| Compound | Space group | System | Functional | Remark | Result |
|---|---|---|---|---|---|
| BaCl2·2H2O | Pbcn | - | ML-r2SCAN+rVV10 | - | average electron effective mass 0.42 m₀ |
| Pd8P2Ir | C2/m | - | ML-DFT-r2SCAN | - | intraband plasma frequency 3.61 eV |
| InS3 (114) | P4/nmm, tetragonal | - | ML-r2SCAN+rVV10 | - | electron work function 5.23 eV |
| Sr5CdB2O9 | C2/m, monoclinic | - | ML-DFT-HSE06 | - | high-frequency relative permittivity 3.22 |
| amorphous Al53Si33Ni14 oxynitride with 14% N | - | - | ML-DFT-HSE06 | a learned potential made the glass | predicted electronic gap counting tail states 4.17 eV |
| YHfONS | P3m1, trigonal | - | ML-DFT-HSE06 | - | static k value 17.1 |
| amorphous Zr63Hf37 oxynitride with 49% N | - | - | ML-r2SCAN+rVV10 | a learned potential made the glass | E 155 GPa |
| KCuCl2 | R-3m, rhombohedral | - | ML-r2SCAN+rVV10 | - | mh 12.0 m₀ |
| ZrGe3SbTe3S4 | Imma, orthorhombic | - | ML-DFT-r2SCAN | - | bulk modulus B0 35.1 GPa |
| CoNiIr | Fm-3m, cubic | - | ML-DFT-r2SCAN | - | bulk modulus B0 251 GPa |
| Ca3AuCrO6 (0001) | R-3c, rhombohedral | from the bulk band edges | ML-r2SCAN+U | - | E_vac − E_VBM 4.52 eV |
| Rh2FeSn | Fm-3m | - | ML-DFT-r2SCAN | - | intraband plasma frequency 4.95 eV |
| HfTiCu4 (010) | Cmmm, orthorhombic | - | ML-DFT-r2SCAN | - | electron work function 4.50 eV |
| YCo2Ga | P63/mmc, hexagonal | - | ML-DFT-r2SCAN | - | bulk modulus B0 101 GPa |
| amorphous Sr0.9Hf0.1O1.1 on GaN | - | - | ML-r2SCAN with hybrid band edges | a learned potential made the glass; this method failed a lab check | CBO (Sr0.9Hf0.1O1.1 minus GaN) 1.20 eV |
| BaGa2Te2S2 | Cccm | - | ML-DFT-HSE06 | - | high-frequency relative permittivity 5.72 |
| TlBa2TaO6 | R-3 | neutral O vacancy, O-rich | ML-DFT-HSE06 | - | defect formation energy 2.84 eV |
| a-Al2O3–crystalline Sr3BiN4 interface | - | - | ML-DFT-r2SCAN | a learned potential made the glass | unrelaxed work of separation 1.81 J/m² |
| MnNiP4O12 | C2/c, monoclinic | - | ML-r2SCAN+U | - | mh 20.8 m₀ |
| Sr5O2(TaO3)(TaO4) | P21 | (100) surface | ML-DFT-r2SCAN | - | E_vac − E_VBM 2.32 eV |
| NiIn(BO3)2 | P-1 | - | ML-r2SCAN+U | - | mh 2.60 m₀ |
| Y5PtSe4 | I4/m | - | ML-r2SCAN+rVV10 | - | modulus of elasticity in shear 40.1 GPa |
| CsCuPO4·6H2O | F-43m, cubic | - | ML-r2SCAN+U | - | mh 11.9 m₀ |
| Hf8Ga4N5 | R3, rhombohedral | - | ML-r2SCAN, quasi-harmonic to first order | - | αV/3 at 300 K (r2SCAN) 7.6 10⁻⁶/K |
| SrAu2Sn | Pnma | - | ML-DFT-r2SCAN | - | predicted electronic band gap 0.00 eV |
| PdTe2 contact to ML α-In2Se3 (octahedral In down) | - | - | ML-r2SCAN+rVV10 | - | unrelaxed work of separation W_sep 0.33 J/m² |
| CsBaF3 | Pm-3m, cubic | - | ML-DFT-r2SCAN | - | high-frequency relative permittivity 2.16 |
| Hf in Cu at 400 K | - | - | ML-DFT-r2SCAN | - | intergranular segregation free energy -0.88 eV |
| Mn6UO12 | R3 | - | ML-DFT-r2SCAN | - | predicted electronic band gap 0.11 eV |
| cubic CdSe(100)/MgTa2O6(101) interface | - | - | ML-r2SCAN+rVV10 | this method failed a lab check | work of interfacial separation 0.60 J/m² |
| InNbO4(110)/CdBr2(0001) interface | - | - | ML-r2SCAN+rVV10 | this method failed a lab check | work of interfacial separation 0.25 J/m² |
| Na2Ti3I8 | C2/m | at 300 K | ML-r2SCAN+U | - | isotope-pure lattice thermal conductivity (LTC) 0.88 W/mK |